Machine-learning estimates for materials that may not exist (not first-principles results)

Task: estimate the ML-r²SCAN with HSE06 band edges result for Sb on Ge's site in ZrGe3O8 (Immm) (remark: further charges may be stable).
Answer: transition level ε(0/1+) measured from the VBM 3.8 eV

Task: estimate the ML-DD-RSH-CAM result for Ho on Cu's site in HoCuW2O8 (P2/c) (remark: further charges may be stable; 4f levels left out).
Answer: transition level ε(0/1+) measured from the VBM 2.4 eV

Task: estimate the ML-HSE06 result for Te on F's site in MgF2 (Pbcn) (remark: further charges may be stable).
Answer: transition level ε(0/1+) measured from the VBM 4.2 eV

Q: What does ML-HSE06 give for Al on Zn's site in CdZn3Te4 (P-43m) (remark: further charges may be stable)?
A: The transition level ε(0/1+) measured from the VBM is 2.0 eV.

Q: What does ML-r²SCAN+rVV10 with HSE06 band edges give for Dy on Zn's site in Cd2ZnTe2Se (Cmc21) (remark: further charges may be stable; 4f levels left out)?
A: The transition level ε(0/1+) measured from the VBM is 1.7 eV.

Task: estimate the ML-r²SCAN with HSE06 band edges result for Cd-site In in Cd2SnSiP4 (I-4) (remark: further charges may be stable).
Answer: transition level ε(0/1+) measured from the VBM 1.9 eV

Q: What does ML-r²SCAN+rVV10 with HSE06 band edges give for Pr on Mg's site in Mg3HgTe4 (P-43m) (remark: further charges may be stable; 4f levels left out)?
A: The transition level ε(0/1+) measured from the VBM is 1.9 eV.

Q: What does ML-HSE06 give for an O monovacancy in NaTa3O8 (C2/c) (remark: further charges may be stable)?
A: The transition level ε(0/1+) measured from the VBM is 4.1 eV.

Task: estimate the ML-HSE06 result for Al vacancy in AgBe2AlSe4 (I-42m) (remark: further charges may be stable).
Answer: transition level ε(0/1+) measured from the VBM 0.6 eV

Q: What does ML-HSE06 give for H at an interstitial site in Cu6TaNbSe8 (F-43m) (remark: further charges may be stable)?
A: The transition level ε(0/1+) measured from the VBM is 1.0 eV.

Task: estimate the ML-r²SCAN with HSE06 band edges result for S on Nd's site in Nd6Si4S17 (P-1) (remark: further charges may be stable; 4f levels left out).
Answer: transition level ε(0/1+) measured from the VBM 1.0 eV

Q: What does ML-r²SCAN with HSE06 band edges give for Ba-site K in Ba7Zr(BO3)6 (R-3) (remark: further charges may be stable)?
A: The transition level ε(0/1+) measured from the VBM is 0.5 eV.

Q: What does ML-r²SCAN+rVV10 with HSE06 band edges give for O-site N in praseodymium dititanate (Pr2Ti2O7) (Fd-3m) (remark: further charges may be stable; 4f levels left out)?
A: The transition level ε(0/1+) measured from the VBM is 1.7 eV.

Q: What does ML-HSE06 give for O-site Cl in Cu2ScGaO4 (P-3m1) (remark: further charges may be stable)?
A: The transition level ε(0/1+) measured from the VBM is 2.4 eV.

Task: estimate the ML-r²SCAN+rVV10 with HSE06 band edges result for Na-site Gd in Na2CdSnO2S2 (Fmm2) (remark: further charges may be stable; 4f levels left out).
Answer: transition level ε(0/1+) measured from the VBM 2.4 eV

Q: What does ML-DD-RSH-CAM give for Ga-site vanadium in Sr3Ga2O6 (I4/mmm) (remark: further charges may be stable)?
A: The transition level ε(0/1+) measured from the VBM is 2.5 eV.

Task: estimate the ML-r²SCAN with HSE06 band edges result for interstitial Mo in BaMoO4 (I41/a) (remark: further charges may be stable).
Answer: transition level ε(0/1+) measured from the VBM 4.2 eV

Q: What does ML-r²SCAN+rVV10 with HSE06 band edges give for K vacancy in KHoSe2 (R-3m) (remark: further charges may be stable; 4f levels left out)?
A: The transition level ε(0/1+) measured from the VBM is 0.1 eV.

Task: estimate the ML-r²SCAN with HSE06 band edges result for a F monovacancy in Fr10K5Ru5Cl12F18 (R-3c) (remark: further charges may be stable).
Answer: transition level ε(0/1+) measured from the VBM 0.8 eV

Q: What does ML-HSE06 give for S on P's site in Be2Ge2AsP3 (C2) (remark: further charges may be stable)?
A: The transition level ε(0/1+) measured from the VBM is 1.3 eV.

Q: What does ML-r²SCAN+rVV10 with HSE06 band edges give for interstitial S in Mo2SiS6 (P-3m1) (remark: further charges may be stable)?
A: The transition level ε(0/1+) measured from the VBM is 0.3 eV.

Task: estimate the ML-r²SCAN with HSE06 band edges result for Zn-site Fe in ZnBe3Se4 (P-43m) (remark: further charges may be stable).
Answer: transition level ε(0/1+) measured from the VBM 0.7 eV

Task: estimate the ML-HSE06 result for an O monovacancy in LaGa3O6 (Pbcn) (remark: further charges may be stable).
Answer: transition level ε(0/1+) measured from the VBM 3.3 eV

Q: What does ML-DD-RSH-CAM give for a S-on-Mg antisite defect in MgCdS2 (Pna21) (remark: further charges may be stable)?
A: The transition level ε(0/1+) measured from the VBM is 1.5 eV.